ML estimates for known or invented materials (not first-principles results).

film of Mg3Ba on amorphous ZrO2 by ML-r2SCAN (remark: a learned potential made the glass; this method failed a lab check) => effective work function 3.52 eV
film of CrSi3 on amorphous HfSiO4 by ML-r2SCAN (remark: a learned potential made the glass; this method failed a lab check) => effective work function 4.34 eV
InNb3N2 [P21/m] by ML-r2SCAN+rVV10 => G-modulus 88 GPa
amorphous Sb73La27 oxide by ML-HSE06 (remark: a learned potential made the glass) => predicted E_g (with band tails) 3.90 eV
V2ZnSi3 [C2], (13-1) surface by ML-RPBE => E_ads(N) from RPBE -1.00 eV
TiGeO3 [I-4] by ML-r2SCAN+U+rVV10 => G-modulus 18.8 GPa
ScZn2Ag2RhAu10 [P-4m2] by ML-r2SCAN => G-modulus 29.9 GPa
hexagonal Pt [P6_3/mmc, No. 194], In as a dilute alloying solute by ML-r2SCAN => enthalpy of dissolution of the solute from its elemental form -1.56 eV
Cu3Au (111)/InTaO4 (−111) by ML-r2SCAN+rVV10 (remark: this method failed a lab check) => separation work 1.06 J/m²
tetragonal Y4Au5In [P4/mmm, No. 123] by ML-r2SCAN => bulk elastic modulus 93 GPa
single-layer SnS supported on TiC (100) by ML-r2SCAN+rVV10 => unrelaxed work of separation W_sep 0.70 J/m²
monolayer GaSe on Fe(110) by ML-r2SCAN+rVV10 with HSE06 band edges (remark: this method failed a lab check) => φ_Bn 0.85 eV
La6SnTe2O15 [Pnma], (201) surface by an ML model of the study of adsorption in HSE06+D4 (starting from r2SCAN's structures) => energy of adsorption of OH from the D4-corrected HSE06 hybrid functional 0.69 eV
CaBi2 contact to Si (110) by ML-r2SCAN with HSE06 band edges (remark: this method failed a lab check) => φ_Bn 0.67 eV
ScSbSe3 [P21/m], Se on Sb's site, in the growth that favours it most by ML-r2SCAN+rVV10 with HSE06 band edges (remark: further charges may be stable) => formation energy for E_F in the middle of the band gap 0.42 eV
orthorhombic TmMnO3 [Pnma, No. 62] by ML-r2SCAN+U => hole effective mass m_p* 2.56 m₀